# ML estimates for known or invented materials (not calculations)

With ML-r2SCAN, we obtain for Sc5Hf2N7 in Immm, #71 a reflectivity at 550 nm of 5.0 %. With ML-r2SCAN, we obtain for Np6PuN12 in R-3, #148 a reflectivity at 550 nm of 32.8 %. With ML-r2SCAN, we obtain for FNb2Al8 in C2/m a reflectivity at 550 nm of 53.3 %. Calculations on InYSc2S4 in P2/m, #10 with ML-r2SCAN yield a reflectivity at 550 nm of 28.4 %. With ML-r2SCAN, we obtain for SrCaRu2O2 in P4mm, #99 a reflectivity at 550 nm of 44.2 %. Calculations on Nb2V5Cu2B13 in Amm2, #38 with ML-r2SCAN yield a reflectivity at 550 nm of 53.5 %. Calculations on Sr2Pt3Si in Fmmm, #69 with ML-r2SCAN yield a reflectivity at 550 nm of 48.1 %. Calculations on Cu3Mg8 in C2/m with ML-r2SCAN yield a reflectivity at 550 nm of 82.1 %. Calculations on BaCu2BO4 in I-42m with ML-r2SCAN yield a reflectivity at 550 nm of 7.8 %. Calculations on ScPt2AgSn2 in P-3m1 with ML-r2SCAN yield a reflectivity at 550 nm of 49.9 %. With ML-r2SCAN, we obtain for Sr2Rh3CuGe4 in P-4m2, #115 a reflectivity at 550 nm of 54.4 %. Calculations on Au3Ag3Ga in R-3m, #166 with ML-r2SCAN yield a reflectivity at 550 nm of 75.6 %.